Approximate values from a learned model for real and hypothetical materials (not calculations):

In-Mg-Ga-W-O glass (cation ratio In:Mg:Ga:W = 42:25:22:11) / ML-r²SCAN with HSE06's shift (remark: a learned potential made the glass; this method failed a lab check) / predicted Tauc gap 3.41 eV
phosphorus-selenium glass (16 at.% P and 84 at.% Se) / ML-r²SCAN with HSE06's shift (remark: a learned potential made the glass; this method failed a lab check) / predicted Tauc gap 1.50 eV
Hf28.6Si8.5O40.3N22.6 glass / ML-r²SCAN with HSE06's shift (remark: a learned potential made the glass; this method failed a lab check) / predicted Tauc gap 3.78 eV
Hf-Si-Nb-O glass (cation ratio Hf:Si:Nb = 71:23:6) / ML-r²SCAN with HSE06's shift (remark: a learned potential made the glass; this method failed a lab check) / predicted Tauc gap 4.73 eV
Si31.9Ca14.3O4.8N48.9 glass / ML-r²SCAN with HSE06's shift (remark: a learned potential made the glass; this method failed a lab check) / predicted Tauc gap 4.37 eV
Zr-La-Lu-Hf-O glass (cation ratio Zr:La:Lu:Hf = 47:26:19:8) / ML-r²SCAN with HSE06's shift (remark: a learned potential made the glass; this method failed a lab check) / predicted Tauc gap 5.23 eV
germanium-antimony-sulfur glass (5 at.% Ge, 43 at.% Sb and 52 at.% S) / ML-r²SCAN with HSE06's shift (remark: a learned potential made the glass; this method failed a lab check) / predicted Tauc gap 1.23 eV
Ti-Hf-Al-O glass (cation ratio Ti:Hf:Al = 47:41:12) / ML-r²SCAN with HSE06's shift (remark: a learned potential made the glass; this method failed a lab check) / predicted Tauc gap 4.20 eV